Estimates for ideal, clean interfaces

NiAl (110) in contact with V<sub>2</sub>C (110) was studied in surrogate r2SCAN+rVV10 (remark: this method has passed no lab check, and failed one on pairs that react), where its reversible work per unit area to separate the interface into two free surfaces equals 3.59 J/m2. Cu (100) (Fm-3m) on a Ta<sub>2</sub>Si (112) (I4/mcm) substrate was studied in surrogate r2SCAN+rVV10, where its work per unit area to separate the interface into two free surfaces equals 3.73 J/m2.